Values estimated by a neural network (not calculations).

When triclinic Ga3AlLi6B2Te4S8 [P-1] is calculated with ML-HSEsol, the predicted bandgap is 3.09 eV.

When the monoclinic TiS3(001)/rhombohedral MgCO3(10-14) heterojunction is calculated with ML-r²SCAN+rVV10 with HSE06 band edges, the E_v(TiS3) - E_v(MgCO3) is 2.52 eV.

When cubic Fe5RbO8 [P4332] is calculated with ML-r²SCAN+U, the bulk modulus B is 155 GPa.

When tetragonal Zn5YDy4 [P4/mmm] is calculated with ML-r²SCAN, the ω_p is 3.66 eV.

We ran ML-HSE on Pd3ZrO8 [R-3m] and found that its ΔE_f is -1.04 eV per atom.

We ran ML-r²SCAN on Ag2Al2RuO6 [C2/m] and found that its ΔE_f is -1.82 eV per atom.

When triclinic RuZrF8 [P-1] is calculated with ML-HSE, the predicted bandgap is 2.75 eV.

When amorphous S57Al43 oxynitride with 37% N is calculated with ML-r²SCAN (remark: a learned potential made the glass), the zero-frequency dielectric constant is 7.5.

We ran ML-HSE on orthorhombic Ir3Ga10In5 [Pmma] and found that its predicted bandgap is 0.00 eV.

We ran ML-HSE06+SOC on the interface of In0.3125Al0.4375Ga0.25As0.8125Sb0.1875 with In0.8125Al0.1875As0.125P0.875, strained to InP (001) (remark: this method failed a lab check) and found that its E_c(In0.8125Al0.1875As0.125P0.875) - E_c(In0.3125Al0.4375Ga0.25As0.8125Sb0.1875) is -0.04 eV.

We ran ML-r²SCAN+rVV10 with HSE06 band edges on a hydrogen interstitial defect (H_i) in monoclinic GaIn2BiS6 [P21/m] (growth conditions giving the lowest defect formation energy) (remark: further charges may be stable) and found that its defect formation enthalpy with the Fermi energy at midgap is 0.92 eV.

We ran ML-r²SCAN on the tetragonal Ga7Sr2Sn(112) surface [P-4m2] and found that its workfunction is 3.78 eV.

When 61.8BaO·25.8WO3·12.4Nb2O5 glass is calculated with ML-r²SCAN (remark: a learned potential made the glass), the zero-frequency dielectric constant is 12.6.

We ran ML-r²SCAN on a dilute Mn solute in Rh [Fm-3m] and found that its E_sol relative to the pure solute element is -0.84 eV.

We ran ML-r²SCAN+U on monoclinic V4TiO6 [C2] and found that its ΔE_f is -2.50 eV per atom.

When hexagonal Al3CrCa2 [P63/mmc] is calculated with ML-r²SCAN, the G-modulus is 47.6 GPa.

When monoclinic VIn2F8 [C2/m] is calculated with ML-r²SCAN+U, the hole effective mass is 11.4 m₀.

When monoclinic BiCo3Zr4 [Pm] is calculated with ML-r²SCAN, the ω_p is 1.76 eV.

When tetragonal PtGe2O6 [P42/mnm] is calculated with ML-r²SCAN, the predicted bandgap is 1.57 eV.

We ran ML-r²SCAN on orthorhombic IrRu3 [Cmcm] and found that its ω_p is 8.00 eV.

When Fe21Nb18B49C12 glass is calculated with ML-r²SCAN (remark: a learned potential made the glass), the energy of formation is -0.08 eV per atom.

When tetragonal Re8MnB4 [I4mm] is calculated with ML-r²SCAN, the ΔE_f is -0.17 eV per atom.

We ran ML-r²SCAN+rVV10 on Fe8Ge29As45Sb18 glass (remark: a learned potential made the glass) and found that its Young's modulus E is 47.5 GPa.

We ran ML-r²SCAN+rVV10 on ZnAlSnAs3 [P21] and found that its r2SCAN-BTE orientationally averaged lattice thermal conductivity at 300 K in the isotopically pure limit is 17.3 W/mK.

We ran ML-r²SCAN on orthorhombic CuSi2Y3 [Imm2] (remark: without LO-TO splitting) and found that its highest Γ-point phonon frequency is 315 cm-1.

We ran ML-r²SCAN+rVV10 on the (Al_P + P_Al) defect complex in monoclinic PAl3S6 [P21/m] (charge: 0) and found that its energy cost of swapping two nearby atoms is 0.80 eV.

When monoclinic Ag2NbO4 [C2/c] is calculated with ML-r²SCAN and HSE06, the static relative permittivity is 25.1.

When a dilute Zr solute in Sb [R-3m] is calculated with ML-r²SCAN+rVV10, the E_sol relative to the pure solute element is 0.27 eV.

We ran ML-r²SCAN on (Mg,Tl)O_x-inserted amorphous SiO2/HfO2 (inserted cations: 75% Mg, 25% Tl) (remark: a learned potential made the glass; this method failed a lab check; the HfO2 is largely crystalline) and found that its ΔVt is -0.613 V.

We ran ML-r²SCAN on SiO2 with a Ti3Ga overlayer (remark: a learned potential made the glass; this method failed a lab check) and found that its effective work function (EWF) is 3.96 eV.

We ran ML-r²SCAN on the orthorhombic yttrium chromite(100) surface [Pnma] and found that its ionization energy is 4.98 eV.

We ran ML-r²SCAN on Fe32Co9B8P51 glass (remark: a learned potential made the glass) and found that its mass density (ρ) is 5.49 g/cm^3.